Fm-3m Pd(110) on Pm-3m BaSnO3(100) was studied in ML-r2SCAN+rVV10 with HSE06 band edges (remark: this method failed a lab check), where its Schottky barrier height for electrons equals 0.31 eV.
the Na3Nd2(BO3)3 (100) surface [P21/c, #14] was studied in ML-DFT-r2SCAN (remark: 4f levels left out), where its IP equals 4.83 eV.
Within ML-DFT-r2SCAN, YMn3Ge2 [C2/m] is found to have a B0 of 78 GPa.
Within ML-DFT-r2SCAN, Li5MnF8 [Cmmm, #65] is found to have an effective hole mass of 18.8 m_0.
zinc telluride (001) covered by TiAl2 was studied in ML-DFT-r2SCAN, where its interface energy equals 1.02 J/m2.
Within ML-r2SCAN+rVV10 with HSE06 band edges, a R-3c titanium(III) oxide (01-12) contact to Pcca BiGaO3(001) (remark: this method failed a lab check) is found to have a Schottky barrier height for electrons of 0.11 eV.
Within ML-DFT-r2SCAN, Li2ZnSnTe4 [I-42m, #121] is found to have a shear modulus μ of 13.1 GPa.
Within ML-r2SCAN+rVV10, C11H11N3O7 [P-1, #2] is found to have an electron effective mass m* of 8.2 m_0.